ScCuCaSe3 (scandium copper calcium selenide) (P21/m) by ML-r²SCAN → mean electron effective mass 0.55 electron masses
MgY2SiO6 (Cmm2) by ML-r²SCAN+U → mean electron effective mass 0.56 electron masses
FrPO3 (R3m) by ML-r²SCAN → mean electron effective mass 0.44 electron masses
C6H6N2O5 (P-1) by ML-r²SCAN+rVV10 → mean electron effective mass 5.6 electron masses
rubidium diuranate (P-1) by ML-r²SCAN → mean electron effective mass 16.2 electron masses
Ag3BiS3 (R3c) by ML-r²SCAN+rVV10 → mean electron effective mass 0.51 electron masses
ScAgSeS (R3m) by ML-r²SCAN → mean electron effective mass 0.96 electron masses
Sr3Ca5Mn8O24 (strontium calcium manganese oxide) (Pm) by ML-r²SCAN → mean electron effective mass 0.53 electron masses
yttrium oxyorthogermanate (Pnma) by ML-r²SCAN → mean electron effective mass 0.51 electron masses
Be2B2O5 (C2/c) by ML-r²SCAN → mean electron effective mass 0.75 electron masses
NiMnTiO4 (nickel manganese titanium oxide) (P4322) by ML-r²SCAN+U → mean electron effective mass 3.0 electron masses
K2NaInP2 (Ibam) by ML-r²SCAN+rVV10 → mean electron effective mass 0.228 electron masses
CaMg5Sb4 (P-3m1) by ML-r²SCAN+rVV10 → mean electron effective mass 0.37 electron masses
AgFe2GaS4 (I-42m) by ML-r²SCAN+rVV10 → mean electron effective mass 2.36 electron masses
MgLiRaBaSiN4 (C2) by ML-r²SCAN+rVV10 → mean electron effective mass 1.81 electron masses
KNaS2H2 (C2/m) by ML-r²SCAN+rVV10 → mean electron effective mass 0.42 electron masses
NaMg2V3O10 (P-1) by ML-r²SCAN → mean electron effective mass 14.5 electron masses
In3AlF6 (indium aluminum fluoride) (Fm-3m) by ML-r²SCAN → mean electron effective mass 0.53 electron masses
ZrGeTe3S3 (P-1) by ML-r²SCAN+rVV10 → mean electron effective mass 0.35 electron masses
beryllium fluoride (I-42d) by ML-r²SCAN → mean electron effective mass 0.66 electron masses
CaAg4Br6 (I-42m) by ML-r²SCAN+rVV10 → mean electron effective mass 0.33 electron masses
K6SbCS8 (Pc) by ML-r²SCAN, without spin-orbit coupling, over all directions → mean electron effective mass 4.6 electron masses
Mg5SeS4 (I4/m) by ML-r²SCAN+rVV10 → mean electron effective mass 0.37 electron masses
Ni3TiSb2P6O24 (R3) by ML-r²SCAN+U → mean electron effective mass 10.7 electron masses